Estimates, from a fitted model

# ML-estimated volume per atom [Å³]; ML-estimated highest optical phonon frequency [wavenumbers]; ML-estimated energy of formation [eV/atom]
BiK3(IrO3)4 | 13.54, 673, -1.19
KAsH3O3F | 12.92, 2102, -1.49
AgNa2BO3 | 12.85, 1288, -1.84
Mn6H11C6Si2Cl13 | 16.96, 2166, -0.76
K2SrNb6Cl16.2F1.8 | 23.3, 467, -1.88
AgAsN4Mo6O2F6 | 12.55, 872, -1.49
AuFeNa4O5 | 12.99, 629, -1.45
AlMn3Mg3F21 | 12.09, 688, -3.13
Mn6Hg9P5 | 19.48, 331, -0.17
Mo4Nd4S11 | 19.74, 389, -1.57
Au5InRb | 21.9, 174, -0.21
Hg2H2IOF | 18.95, 1810, -0.81
ErCsS2O8 (P2_1/m) | 15.36, 1269, -2.37
CdZn2Al2KO6F | 12.91, 847, -2.51
KVW0.4Mo0.6O6 | 15.07, 1066, -2.25
Cs4Hg3H3C6Cl | 23.6, 2524, -0.15
ReSrH4O6F | 11.78, 2586, -1.76
InSnLiF6 | 14.25, 553, -2.65
La3Y2Rb3O9 | 18.69, 583, -3.18
Pd3Tl4Br10 | 30.4, 234, -0.69
MgKO | 21.0, 492, -1.69
SnRb5Sb3 | 42.0, 175, -0.51
Cu4Sm2Ge5 | 17.22, 261, -0.48
CuGa2I8 | 39.3, 232, -0.53
HgSe2 | 25.3, 246, -0.15
SnLi2C4O8 | 11.85, 1668, -1.56
InTb3O | 22.0, 349, -1.56
Al9Bi2Ti4HO24 | 10.02, 1093, -3.03
Os3C9N2Cl9 | 21.4, 1828, -0.16
Na3H8O2NF | 10.16, 2949, -1.08
Ce0.96Yb0.04Mn12 | 13.87, 341, -0.07
Pr2TeS2Cl6 | 27.9, 408, -1.76